Output of a DFT surrogate for real and hypothetical materials (not first-principles results).

amorphous Sc-Ti-Ta-Si-O (cation ratio Sc:Ti:Ta:Si = 51:25:19:5)
functional: an ML model of a learned potential
ρ<sub>mass</sub>: 4.77 g/cm^3